Neural-network predictions for possibly hypothetical materials (not first-principles results).

Ta2Ru4InP (I41/amd), (102) facet / ML-r2SCAN / surface energy per unit area: 2.13 J/m2
B2 PdIn, (110) facet / ML-LDA / surface energy per unit area: 1.09 J/m2